# Neural-network predictions for materials that may not exist

| formula | space group | theory | result |
|---|---|---|---|
| Y<sub>2</sub>OS(103) slab | #129 | ML-DFT-r2SCAN | surface energy 0.84 J/m² |
| Cr<sub>2</sub>Si<sub>3</sub>O<sub>12</sub> | #14 | ML-r2SCAN+rVV10 | bulk modulus 33.8 GPa |